This document contains no calculations or measurements, only machine-learned estimates of what each named method would give. Some random noise has been added.

Checked the estimated r2SCAN+rVV10 work of adhesion (energy per area to part the interface into relaxed surfaces, leaving the impurity where the energy is lower) for Sb(0001) on rutile-type TiO2(110) with Zr impurities at 1.3e15 cm⁻² trapped beneath the film (remark: this method failed a lab check: a work of adhesion's change between two substrates) and got 2.2 J/m2.
Next is the Zn interstitial with one F atom in an interstitial position as its nearest neighbour in GaN (P63mc), where estimated HSE06 puts the pair stabilization energy (energy saved by combining two neutral defects into a neutral complex) at 3.5 eV.
Estimated r2SCAN+rVV10 | an interface holding 0.44 ML of B between TiN(001) and C-ended ζ-Fe2N-type W2C(110) (remark: this method has passed no lab check, and failed one on pairs that react) | film-substrate work of separation (including relaxation, with the impurity remaining on the surface where it is more stable) | 2.0 J/m2
If estimated r2SCAN+rVV10 is used for the Sb(0001)-on-CoSi2(111) (fluorite structure) interface carrying O at 10.0 atoms per nm² (remark: this method has passed no lab check, and failed one on pairs that react), the resulting relaxed separation energy per unit area is 0.50 J/m2.
The estimated HSE06 pair binding energy for interstitial N and a single Na interstitial in adjacent positions in the rhombohedral LaAlO3 lattice (remark: all defects neutral) is 4.2 eV.
